Neural-network predictions for known or invented materials (not simulated directly).

- tetragonal terbium phosphate, Mn atom occupying a Tb lattice site, in the growth that favours it most: ML-r²SCAN with HSE06 band edges (remark: further charges may be stable) formation energy (E<sub>F</sub> = E<sub>g</sub>/2) -0.56 eV
- InAsS<sub>4</sub> (space group I-4, tetragonal), Mo atom occupying an As lattice site, in the growth that favours it most: ML-r²SCAN+rVV10 with HSE06 band edges (remark: further charges may be stable) formation energy (E<sub>F</sub> = E<sub>g</sub>/2) 1.65 eV
- In<sub>2</sub>WO<sub>6</sub> (space group P1, triclinic), Sb atom occupying an In lattice site, in the growth that favours it most: ML-r²SCAN with HSE06 band edges (remark: further charges may be stable) formation energy (E<sub>F</sub> = E<sub>g</sub>/2) -1.65 eV
- Zr<sub>3</sub>SiO<sub>8</sub> (space group I-42m, tetragonal), H at an interstitial site: an ML model of the study of a defect (r²SCAN, against HSE06's band edges) (remark: further charges may be stable) energy of formation of the defect with the Fermi energy at the gap centre, in the growth limit that favours it 1.09 eV
- LiSrGdSe<sub>3</sub> (space group C2/m, monoclinic), Li-on-Sr antisite defect, in the growth that favours it most: ML-r²SCAN+rVV10 with HSE06 band edges (remark: further charges may be stable) formation energy (E<sub>F</sub> = E<sub>g</sub>/2) 0.53 eV
- Ca<sub>3</sub>Al<sub>2</sub>N<sub>4</sub> (space group C2/c, monoclinic), Ca-site vacancy, in the growth that favours it most: ML-r²SCAN with HSE06 band edges (remark: further charges may be stable) formation energy (E<sub>F</sub> = E<sub>g</sub>/2) 1.39 eV
- CaSO4 (space group Cmcm), Gd on Ca's site, in the growth that favours it most: ML-r²SCAN with HSE06 band edges (remark: further charges may be stable) formation energy (E<sub>F</sub> = E<sub>g</sub>/2) 0.47 eV
- MnSiP5 (space group P-1), P on Mn's site, in the growth that favours it most: ML-r²SCAN with HSE06 band edges (remark: further charges may be stable) formation energy (E<sub>F</sub> = E<sub>g</sub>/2) 1.65 eV